Crystal  Symmetry  Functional  ε<sub>2</sub>^inter(1.25 eV)
Pr<sub>6</sub>Sc<sub>6</sub>GaBi<sub>3</sub>  P-6m2, No. 187  ML-DFT (r2SCAN)  22.8
Y<sub>2</sub>Fe<sub>3</sub>Rh  C2, No. 5  ML-DFT (r2SCAN)  35.5